Estimated by a model fitted to DFT

{"compound": "I4/mmm molybdenum disilicide (001)/Fm-3m ceria(110) stack", "method": "ML-estimated r2SCAN+rVV10", "remark": "this method failed a lab check: work of separation", "work of separation per unit area [J m-2]": 1.79}
{"compound": "P6_3/mmc Mo2GaC(0001)/P6_3/mmc tantalum disulfide (0001) stack", "method": "ML-estimated r2SCAN+rVV10", "work of separation per unit area [J m-2]": 2.68}